Approximate values from a learned model for real and hypothetical materials.

With ML-r2SCAN+rVV10, we obtain for two-layer SiAs2 (remark: this method failed a lab check) a separation work of 0.291 J m⁻².
Calculations on a cerium substitutional on holmium in M-TaHoO4 with ML-HSE06 hybrid DFT (remark: further charges may be stable; 4f levels left out) yield a donor level (+/0) above E_v of 2.91 eV.
With ML-r2SCAN meta-GGA, we obtain for a neutral Ir vacancy in Lu2Ir (Pnma) (Ir-rich) an E_form of 3.23 eV.
Calculations on the lanthanum scandium cobalt boride LaScCo4B4 (No. 123) with ML-r2SCAN meta-GGA yield an E_f of -0.49 eV per atom.
With ML-r2SCAN meta-GGA, we obtain for melt-quenched amorphous Zn0.65In0.27W0.08O1.29 (remark: a learned potential made the glass) a total dielectric constant (electronic + ionic) of 15.4.
Calculations on Sr solute in Ag at 900 K with ML-r2SCAN meta-GGA yield a grain boundary segregation free energy of -0.83 eV.
With ML-HSE06 hybrid DFT, we obtain for the mercury tantalum sulfide Hg2Ta2S7 (No. 5) a predicted VBM–CBM gap of 1.80 eV.
With ML-r2SCAN+rVV10, we obtain for melt-quenched amorphous Si0.87Nb0.13O2.06 (remark: a learned potential made the glass) a modulus of elasticity in tension of 62 GPa.
With ML-r2SCAN meta-GGA, we obtain for the (0001) surface of Sc3Si2B4 (P-62m) a γ_surf of 2.15 J m⁻².
With ML-r2SCAN+rVV10, we obtain for the hexagonal Ti(10-10)/hexagonal TiB2(0001) interface, lattice match 3 (remark: this method failed a lab check) an interface separation energy of 6.96 J m⁻².
With ML-r2SCAN meta-GGA, we obtain for Mg2Sc4Cd5Te13 (Pna21) an E_f of -0.96 eV per atom.
With ML-r2SCAN+rVV10, we obtain for melt-quenched amorphous Ga0.42Y0.31Mg0.18Ge0.09O1.45 (remark: a learned potential made the glass) a formation energy per atom of -2.73 eV per atom.
With ML-DFT (PBEsol), we obtain for Nb2CTeSe (No. 156) an E_f of -0.70 eV per atom.
Calculations on the YSn3/O-terminated diamond(001) interface with ML-r2SCAN with HSE06 band edges (remark: this method failed a lab check) yield an n-type Schottky barrier of 3.99 eV.
Calculations on crystalline Ti3YN4 in contact with HfSiO4 with ML-r2SCAN meta-GGA (remark: a learned potential made the glass; this method failed a lab check) yield an effective work function (EWF) of 3.79 eV.
With ML-r2SCAN meta-GGA, we obtain for the interchange of one Fe atom and one P atom in iron phosphide FeP (No. 221) (charge: 0) an energy cost of swapping two nearby atoms of 4.24 eV.